Estimates, from a fitted model

# ML-estimated linear coefficient of thermal expansion [ppm/K]; ML-estimated Young's modulus [gigapascals]; ML-estimated Debye temperature [kelvins]; ML-estimated highest optical phonon frequency [cm^-1]; ML-estimated enthalpy of formation [eV/atom]
Tl6MoO6: 24.6 23.2 126 670 -1.13
Ba3Si2: 15.3 38.2 181 290 -0.47
GaC4N3: 17.1 18.5 234 2500 0.33
NaGd(SO4)2 (#15): 13.7 76 397 1200 -2.33
NaMg2GaO4: 10.9 132 574 680 -2.62
Sr4SmGa3O10: 9.2 124 402 750 -2.93
Na3AgI4: 35.1 16.5 131 150 -1.17
MgAg0.95S0.6Sb0.4 (#120): 19.2 67 241 290 -0.62
SbH: 25.0 23.3 174 1500 0.17
Hf0.7Ti1.3O4: 6.6 239 556 830 -3.45
FeSb: 15.3 144 315 250 -0.08
BP2O4: 22.4 39.6 361 1400 -2.13
Zr6Ge2O: 9.4 190 332 410 -1.24
InSi2IO6: 9.6 98 371 1100 -2.35
Y1.9Nd0.1RuB6: 7.3 362 714 880 -0.69
CsSr6Mg4H21: 16.5 70 406 1300 -0.49